crystal; symmetry; case; functional; ionization potential [eV]
Co2O3 (cobalt sesquioxide); Fddd; (103) facet; ML-r2SCAN; 5.7
MnZr2S6 (133) surface; C2/m; -; ML-r2SCAN; 6.3
Ra2CaP4O13; C2/c; (110) surface; ML-r2SCAN; 6.3
K2YF5 (dipotassium yttrium pentafluoride); Cmcm; (110) facet; ML-r2SCAN; 7.3